| Compound | Method | Remark | Static dielectric constant |
|---|---|---|---|
| amorphous Al2O3-BaO-La2O3-SrO (molar ratio 36.6:35.1:16:12.2) | ML-DFT-r2SCAN | a learned potential made the glass | 14 |
| amorphous MgO-B2O3 (molar ratio 75.8:24.2) | ML-DFT-r2SCAN | a learned potential made the glass | 8 |
| amorphous B0.58Si0.42ON0.47 | ML-DFT-r2SCAN | a learned potential made the glass | 4.3 |
| amorphous Si0.9Ge0.1O0.27N1.15 | ML-DFT-r2SCAN | a learned potential made the glass | 8 |
| amorphous Sc2O3-Al2O3-Ta2O5-TiO2 (molar ratio 30.1:23.9:23:23) | ML-DFT-r2SCAN | a learned potential made the glass | 18 |
| amorphous Bi2O3-doped B2O3 (15 mol% Bi2O3) | ML-DFT-r2SCAN | a learned potential made the glass | 6.2 |
| amorphous Si0.86Ca0.14O0.71N0.77 | ML-DFT-r2SCAN | a learned potential made the glass | 8 |
| amorphous GeO2-TeO2-SnO2-Nb2O5 (molar ratio 40.2:36.1:20.6:3.1) | ML-DFT-r2SCAN | a learned potential made the glass | 13 |
| amorphous WO3-SnO2 (molar ratio 84:16) | ML-DFT-r2SCAN | a learned potential made the glass | 11 |
| amorphous Ge62Hf21W17 oxide | ML-DFT-r2SCAN | a learned potential made the glass | 8 |
| amorphous La40Sb60 | ML-DFT-r2SCAN | a learned potential made the glass | 25 |
| amorphous TeO2-Al2O3 (molar ratio 75:25) | ML-DFT-r2SCAN | a learned potential made the glass | 13 |
| amorphous Se38P26Ge25Ga11 | ML-DFT-r2SCAN | a learned potential made the glass | 15 |
| amorphous La2O3-HfO2-ZnO-BaO (molar ratio 56.2:21.9:12.5:9.4) | ML-DFT-r2SCAN | a learned potential made the glass | 24 |
| amorphous SiO2-Na2O-B2O3 (molar ratio 90.1:6:3.8) | ML-DFT-r2SCAN | a learned potential made the glass | 4.4 |
| amorphous S72Sb28 | ML-DFT-r2SCAN | a learned potential made the glass | 15 |
| amorphous Se86Ti8As6 | ML-DFT-r2SCAN | a learned potential made the glass | 10 |
| amorphous Zn63Sn21Si16 oxide | ML-DFT-r2SCAN | a learned potential made the glass | 12 |
| amorphous As44Mg32Zn24 oxide | ML-DFT-r2SCAN | a learned potential made the glass | 10 |
| amorphous Si0.5B0.24Ca0.16Al0.1O1.02N0.44 | ML-DFT-r2SCAN | a learned potential made the glass | 6.9 |
| amorphous SiO2-Al2O3-Y2O3 (molar ratio 76.5:14.8:8.6) | ML-DFT-r2SCAN | a learned potential made the glass | 6.3 |
| amorphous S70In21Mo9 | ML-DFT-r2SCAN | a learned potential made the glass | 14 |
| amorphous Si69Sn26Y5 oxynitride with 59% N | ML-DFT-r2SCAN | a learned potential made the glass | 12 |
| amorphous HfO2-ZrO2-GeO2 (37 mol% ZrO2 and 5 mol% GeO2, balance HfO2) | ML-DFT-r2SCAN | a learned potential made the glass | 20 |
| amorphous In0.76Ga0.13Zn0.11O1.445 | ML-DFT-r2SCAN | a learned potential made the glass | 15 |
| amorphous Nb2O5-La2O3-Al2O3 (molar ratio 37:35:28) | ML-DFT-r2SCAN | a learned potential made the glass | 19 |
| amorphous Te43As37Sb20 | ML-DFT-r2SCAN | a learned potential made the glass | 33 |
| amorphous W40Zr35Zn25 oxide | ML-DFT-r2SCAN | a learned potential made the glass | 15 |
| amorphous Mg0.71Si0.16Hf0.13O0.52N0.52 | ML-DFT-r2SCAN | a learned potential made the glass | 12 |
| amorphous ZnO-HfO2-GeO2 (molar ratio 53:25:22) | ML-DFT-r2SCAN | a learned potential made the glass | 14 |
| amorphous Zr51Ta49 oxide | ML-DFT-r2SCAN | a learned potential made the glass | 21 |
| amorphous Ge17In3Se48S32 | ML-DFT-r2SCAN | a learned potential made the glass | 7.4 |